Estimated by a model fitted to DFT

surrogate HSE predicts that the W–Sr complex (W_Hf–Sr_Hf) in ferroelectric orthorhombic hafnium oxide has a complex binding energy (isolated defects minus complex) for neutral defects of 5.13 eV.
ML-HSE predicts that the Ta–Be complex (Ta_Sc–Be_Sc) in cubic scandium oxide (remark: shallow levels aren't counted) has a (3+/2+) thermodynamic transition level above the valence band edge of 0.4 eV.
surrogate HSE gives the Si–Be complex (Si_Ga–Be_In) in monoclinic InGaZnO4 (IGZO) (No. 10) (ordered arrangement of the alloy atoms) (remark: shallow levels aren't counted) a (2+/+) thermodynamic transition level above the valence band edge of 0.16 eV.
estimated HSE gives the Hf–Ga complex (Hf_Ti–Ga_Ti) in antiferrodistortive strontium titanate a complex binding energy (isolated defects minus complex) for Ga_Ti^+ + Hf_Ti^0 ⇌ (Ga_Ti–Hf_Ti)^+ of 0.04 eV.
ML-HSE gives the P–Hf complex (P_N–Hf_Al) in 2H-aluminum nitride a complex binding energy (isolated defects minus complex) for Hf_Al^- + P_N^0 ⇌ (Hf_Al–P_N)^- of 0.55 eV.
surrogate HSE predicts that the Ta–Ca complex (Ta_Ga–Ca_Ga) in zinc blende gallium antimonide has a complex binding energy (isolated defects minus complex) for neutral defects of 0.06 eV.
ML-estimated HSE predicts that interstitial N next to interstitial O in 3C-SiC (F-43m) (remark: shallow levels aren't counted) has a (+/-) thermodynamic transition level above the valence band edge of 1.64 eV.
ML-predicted HSE gives Re interstitial migration in zinc blende gallium phosphide (No. 216) (-1 charge state) a migration barrier of 1.32 eV.
ML-estimated HSE predicts that the Na–Be complex (Na_B–Be_B) in zinc blende boron nitride (remark: shallow levels aren't counted) has a (2-/3-) thermodynamic transition level below the conduction band edge of 2.54 eV.
ML-predicted HSE gives the Ni–vacancy complex (Ni_i–V_Mo) in molybdenite (molybdenum disulfide) (No. 194) (remark: shallow levels aren't counted) a (0/-) thermodynamic transition level below the conduction band edge of 0.94 eV.
ML-HSE predicts that P on N's site next to interstitial Cu in wurtzite GaN (P63mc) has a complex binding energy (isolated defects minus complex) for neutral defects of 0.31 eV.
ML-HSE predicts that the Cl–C complex (Cl_i–C_O) in rutile tin dioxide (No. 136) has a complex binding energy (isolated defects minus complex) for C_O^0 + Cl_i^+ ⇌ (C_O–Cl_i)^+ of 1.71 eV.
estimated HSE gives vanadium migration by the interstitial mechanism in SiO2 (P3221) (α-quartz, charge +1) a migration barrier of 0.69 eV.
ML-predicted r²SCAN predicts that Sr migration by the vacancy mechanism in TiN (Fm-3m) (rock-salt, on N's site, paired with a vacancy of N) has a migration barrier of 3.5 eV.
estimated HSE predicts that Ge interstitial migration in zircon-type ZrSiO4 (No. 141) (+2 charge state) has a migration barrier of 0.67 eV.
ML-predicted HSE gives the vacancy–As complex (V_In–As_In) in cubic indium oxide (remark: shallow levels aren't counted) a (2+/+) thermodynamic transition level above the valence band edge of 1.54 eV.
ML-HSE gives the Cu–Cl complex (Cu_Zr–Cl_O) in baddeleyite (zirconia) (remark: shallow levels aren't counted) a (-/2-) thermodynamic transition level above the valence band edge of 2.8 eV.
surrogate HSE predicts that the O–In complex (O_i–In_La) in hexagonal lanthanum oxide (No. 164) (remark: shallow levels aren't counted) has a (2-/4-) thermodynamic transition level above the valence band edge of 4.86 eV.
ML-estimated r²SCAN gives Cu interstitial migration in rock salt magnesium oxide (No. 225) (+2 charge state) a migration barrier of 0.51 eV.
ML-predicted HSE predicts that Sn on Ga's site next to interstitial Na in beta-Ga2O3 (C2/m) (remark: shallow levels aren't counted) has a (2+/0) thermodynamic transition level above the valence band edge of 4.13 eV.
ML-estimated HSE predicts that the Ti–Ca complex (Ti_Y–Ca_Y) in C-type yttrium oxide has a complex binding energy (isolated defects minus complex) for Ca_Y^- + Ti_Y^+ ⇌ (Ca_Y–Ti_Y)^0 of 0.45 eV.
ML-predicted HSE predicts that the Mn–As complex (Mn_i–As_Si) in diamond cubic silicon (No. 227) (remark: shallow levels aren't counted) has a (+/0) thermodynamic transition level above the valence band edge of 0.86 eV.
ML-r²SCAN predicts that Si migration by the interstitial mechanism in ZnO (P63mc) (wurtzite, charge +2) has a migration barrier of 0.98 eV.
estimated HSE gives the Li–vacancy complex (Li_i–V_Zr) in monoclinic HfZrO4 (HZO) (No. 7) (ordered arrangement of the alloy atoms) (remark: shallow levels aren't counted) a (-/3-) thermodynamic transition level above the valence band edge of 1.7 eV.
ML-estimated r²SCAN predicts that Ga interstitial migration in anatase titanium dioxide (No. 141) (+1 charge state) has a migration barrier of 0.97 eV.
ML-predicted HSE gives the Co–Ti complex (Co_i–Ti_La) in rhombohedral lanthanum aluminate (remark: shallow levels aren't counted) a (3+/2+) thermodynamic transition level above the valence band edge of 2.24 eV.
ML-predicted HSE gives the vacancy–Sn complex (V_Ge–Sn_Ge) in zinc blende SiGe (ordered arrangement of the alloy atoms) a complex binding energy (isolated defects minus complex) for neutral defects of 0.46 eV.
ML-estimated r²SCAN gives Ar interstitial migration in zinc blende aluminum arsenide (No. 216) (neutral) a migration barrier of 1.18 eV.
ML-estimated HSE gives Mo on Zn's site next to Mo on Zn's site in ZnTe (F-43m) a complex binding energy (isolated defects minus complex) for neutral defects of 0.28 eV.
surrogate HSE predicts that the Be–As complex (Be_i–As_Ge) in rutile germanium dioxide (No. 136) has a complex binding energy (isolated defects minus complex) for neutral defects of 2.19 eV.
estimated HSE gives the Si–Nb complex (Si_N–Nb_Si) in beta-silicon nitride a complex binding energy (isolated defects minus complex) for Nb_Si^3- + Si_N^- ⇌ (Nb_Si–Si_N)^4- of 0.81 eV.
surrogate HSE predicts that the Mn–Li complex (Mn_i–Li_i) in theta-alumina has a complex binding energy (isolated defects minus complex) for Li_i^+ + Mn_i^+ ⇌ (Li_i–Mn_i)^2+ of -0.34 eV.